formula & method & density [g/cm³] \\
\hline
Si25.5Sr10Y3.1O52.8N8.6 glass & an ML model of a learned potential & 3.27 \\